Surrogate-model predictions (not simulated directly).

When a (0 0 1)-oriented surface of FeAs<sub>2</sub>O<sub>6</sub> (space group P-31m) (from the bulk band edges) is calculated with ML-r2SCAN+U, the ionisation energy is 5.96 eV.
When TlAg<sub>2</sub>TaS<sub>4</sub> (space group P-1) is calculated with ML-r2SCAN+rVV10, the electron effective mass m* is 1.35 m_e.
We ran ML-r2SCAN+rVV10 on amorphous silicon aluminum oxynitride (Si<sub>0.64</sub>Al<sub>0.36</sub>O<sub>0.576</sub>N<sub>0.829</sub>) (remark: a learned potential made the glass) and found that its density ρ is 2.96 g/cm^3.
When a (0 1 0)-oriented surface of SnCSe<sub>3</sub>Te (space group P-1) (from the bulk band edges) is calculated with ML-hybrid DFT (HSE06), the ionisation energy is 5.65 eV.
We ran ML-DFT (r2SCAN) on a (1 1 0)-oriented surface of Ni<sub>3</sub>IrGa<sub>4</sub> (space group I4/mmm) and found that its r²SCAN ΔE<sub>ads</sub>(H) is -0.37 eV.
We ran ML-DFT (r2SCAN) on LiCuAsSe<sub>4</sub> (space group I-4) and found that its heat of formation is -0.33 eV per atom.
When Mn substituting for Mg in chalcopyrite magnesium germanium diphosphide (under the most favorable growth conditions for the defect) is calculated with ML-r2SCAN with HSE06 band edges (remark: further charges may be stable), the defect formation energy with E<sub>F</sub> halfway between the VBM and CBM is 0.23 eV.
We ran ML-r2SCAN+rVV10 with HSE06 band edges on a film of Si<sub>2</sub>N<sub>2</sub>O(010) on In<sub>4</sub>Te<sub>3</sub>(010) and found that its valence band lineup (Si<sub>2</sub>N<sub>2</sub>O measured from In<sub>4</sub>Te<sub>3</sub>) is -2.52 eV.